# A fitted model's guesses for possibly hypothetical materials (not first-principles results)

BaCaMnS3 (Cmcm) was studied in ML-r2SCAN+rVV10, where its cohesion energy calculated with SO coupling equals 4.84 eV per atom. Within ML-r2SCAN+rVV10, LaS2 (I4/mmm) is found to have a cohesion energy calculated with SO coupling of 5.48 eV per atom. Pd3GeP7 (P21/m) was studied in ML-DFT-r2SCAN, where its cohesion energy calculated with SO coupling equals 3.99 eV per atom. orthorhombic MnSb2S4 was studied in ML-r2SCAN+rVV10, where its cohesion energy calculated with SO coupling equals 3.54 eV per atom. Al3Zr4TaN8 (I41/a) was studied in ML-DFT-r2SCAN, where its cohesion energy calculated with SO coupling equals 6.50 eV per atom. Within ML-r2SCAN+rVV10, CaTl4Te3S (P-1) is found to have a cohesion energy calculated with SO coupling of 2.74 eV per atom. Within ML-DFT-r2SCAN, V3MnB4 (Pmmm) is found to have a cohesion energy calculated with SO coupling of 6.02 eV per atom. CaMgRh2Ge2 (P-3m1) was studied in ML-DFT-r2SCAN, where its cohesion energy calculated with SO coupling equals 4.34 eV per atom. HfIr5Ga2 (P4/mmm) was studied in ML-DFT-r2SCAN, where its cohesion energy calculated with SO coupling equals 5.99 eV per atom. Pr4Al6Tl2Cu9Pd3 (R3m) was studied in ML-DFT-r2SCAN, where its cohesion energy calculated with SO coupling equals 4.08 eV per atom. Within ML-DFT-r2SCAN, Sc2Co3Rh (P63/mmc) is found to have a cohesion energy calculated with SO coupling of 4.97 eV per atom. Within ML-r2SCAN+rVV10, Tl2ReSe4 (P21/m) is found to have a cohesion energy calculated with SO coupling of 3.47 eV per atom. Y2Pd4BiSb3 (P-4m2) was studied in ML-r2SCAN+rVV10, where its cohesion energy calculated with SO coupling equals 4.35 eV per atom. Within ML-DFT-r2SCAN, Mg4VRh15 (P4/mmm) is found to have a cohesion energy calculated with SO coupling of 4.75 eV per atom. Within ML-DFT-r2SCAN, VTaC4 (Immm) is found to have a cohesion energy calculated with SO coupling of 7.12 eV per atom. Within ML-DFT-r2SCAN, LiBi3O4I2 (Amm2) is found to have a cohesion energy calculated with SO coupling of 3.16 eV per atom. Ge5Rh4Pd (P4/mmm) was studied in ML-DFT-r2SCAN, where its cohesion energy calculated with SO coupling equals 4.80 eV per atom. TaMoS3 (P21/m) was studied in ML-r2SCAN+rVV10, where its cohesion energy calculated with SO coupling equals 5.63 eV per atom. Within ML-DFT-r2SCAN, RhSbS (P21/c) is found to have a cohesion energy calculated with SO coupling of 4.23 eV per atom. Nb5Mn3C (P63/mcm) was studied in ML-DFT-r2SCAN, where its cohesion energy calculated with SO coupling equals 5.67 eV per atom. Sr3In2Sn (Cmmm) was studied in ML-DFT-r2SCAN, where its cohesion energy calculated with SO coupling equals 2.74 eV per atom. Tl2SbGaS4 (I-42m) was studied in ML-r2SCAN+rVV10, where its cohesion energy calculated with SO coupling equals 3.16 eV per atom. Within ML-r2SCAN+rVV10, Ca3SnAt8 (R-3m) is found to have a cohesion energy calculated with SO coupling of 2.71 eV per atom. Within ML-DFT-r2SCAN, BaSrZnMoO6 (F-43m) is found to have a cohesion energy calculated with SO coupling of 5.37 eV per atom. Mg3IrAg3 (P63/mmc) was studied in ML-DFT-r2SCAN, where its cohesion energy calculated with SO coupling equals 3.04 eV per atom. La2AuAlTe5 (Cmc21) was studied in ML-r2SCAN+rVV10, where its cohesion energy calculated with SO coupling equals 4.19 eV per atom. HfGeMo6 (P-62c) was studied in ML-DFT-r2SCAN, where its cohesion energy calculated with SO coupling equals 5.50 eV per atom. Within ML-DFT-r2SCAN, Mg3PdAl2Ga3 (P-62m) is found to have a cohesion energy calculated with SO coupling of 2.97 eV per atom. Li6Hf9Se8N4 (Aem2) was studied in ML-DFT-r2SCAN, where its cohesion energy calculated with SO coupling equals 5.30 eV per atom. Zr5CuSb2 (I4/mcm) was studied in ML-DFT-r2SCAN, where its cohesion energy calculated with SO coupling equals 5.21 eV per atom. MgTiIrGe (P1) was studied in ML-DFT-r2SCAN, where its cohesion energy calculated with SO coupling equals 4.74 eV per atom. AuGeP2 (I-42d) was studied in ML-DFT-r2SCAN, where its cohesion energy calculated with SO coupling equals 3.52 eV per atom.